Estimated by a model fitted to DFT

Compound & Theory & Work of separation (WoS) [J m-2] \\
\hline
tetragonal InGaAs2(100) [zincblende (110)]/cubic CsBr(110) junction & ML-predicted r²SCAN+rVV10 & 0.4 \\